Estimated by a model fitted to DFT

Formula, Case, Method, Result
m-ZrO2, Ga at a site normally held by Zr paired with an empty Zr lattice site at nearest-neighbour distance, estimated HSE06, reaction energy gain for Ga_Zr(+1) + v_Zr(0) → Ga_Zr–v_Zr(+1) 1.22 eV
β-Ga2O3, Fe_i-K_i complex, ML-estimated HSE06, "complex binding energy, Fe_i(0) + K_i(+1) → Fe_i–K_i(+1) 0.16 eV"